Under ambient conditions, Yb2CaSeO6 has an ML-estimated highest optical mode frequency of 1008 cm⁻¹.